Values estimated by a neural network for materials that may not exist (not calculations)

compound  symmetry  system  method  remark  result
monoclinic PtLa6As2Te3  C2/m  -  ML-r2SCAN+rVV10  -  states at Fermi level with spin-orbit coupling 0.543 per eV per atom
UAuS2  Pbcm  at 300 K  ML-r2SCAN+rVV10  -  lattice thermal conductivity in 100 nm grains 1.76 W/(m K)
C2/m NbAs2(20-1) on R-3m B6P(10-11)  -  -  ML-r2SCAN+rVV10  -  shortest distance across 2.08 Å
hexagonal WB2(0001) contact to X1-La2SiO5(010)  -  -  ML-r2SCAN+rVV10 with HSE06 band edges  this method failed a lab check  hole barrier 4.01 eV
cubic In2Rh4Ta3Sb3  P-43m  -  ML-r2SCAN+rVV10  -  density 10.8 g/cm³
hexagonal GaMnY3S7  P6_3  at 300 kelvin  ML-r2SCAN  -  frequency below which heat is carried (90%) 98 cm-1
rhombohedral Sc2S3  R-3  at 300 kelvin  ML-r2SCAN+rVV10  -  heat capacity weighted anharmonic linewidth percent of frequency 1.35
orthorhombic IrPTe  Pbca  O_P  ML-HSE06  further charges may be stable  transition level below conduction band (+1/0) 0.54 eV
tetragonal K10O3I4  I4/mmm  -  ML-r2SCAN  -  hole polaron mass 6.6 m_e
CuAu(101) on top of GaN(10−10) (wurtzite structure)  -  -  ML-r2SCAN+rVV10  this method failed a lab check  contact angle 76 degrees
rhombohedral HfFe3  R-3m  -  ML-r2SCAN  -  width of hyperbolic range 0.000 eV
cubic PdCo2Ta4  Fd-3m  -  ML-r2SCAN  -  vibrational free energy (50 K) 27.7 meV/atom
triclinic TiMnO4  P-1  -  ML-r2SCAN  -  vibrational free energy (1000 K) -155 meV/atom
tetragonal SnCoLi2Se4  I-42m  (1 0 0) facet  ML-r2SCAN  -  tensile surface stress averaged over directions 0.22 N/m
monoclinic Nb3TiFr2Br4F17  C2/m  -  ML-r2SCAN+SOC  -  valence spin splitting 0.00 meV
orthorhombic AgCa3  Cmcm  -  ML-r2SCAN  -  transverse sound speed 1.77 km/s
Y3Zn5Si5Ir5  P4332  -  ML-r2SCAN  -  volume 16.4 Å³/atom
rhombohedral Ni3SbTe2Rh3  R3m  -  ML-r2SCAN  -  elastic constant (C11) 211 GPa
FeIrPo4  P21/c  -  ML-r2SCAN  -  resistivity times mean free path 56.3 ×10⁻¹⁶ Ω m²
La2In3FeNi2  P2  -  ML-r2SCAN  -  log moment slope with log volume 0.61
cubic AlPtSnCu  F-43m  -  ML-r2SCAN  -  cohesive energy 4.45 eV/atom
GaBO3  R-3c  at 300 K  ML-r2SCAN  -  median speed (heat carriers) 4.39 km/s
monoclinic AlI3Cl6  C2/c  -  ML-r2SCAN+rVV10  -  volume 32.3 Å³/atom
triclinic Os3CaLa5O16  P-1  -  ML-r2SCAN  -  log moment slope with log volume 0.19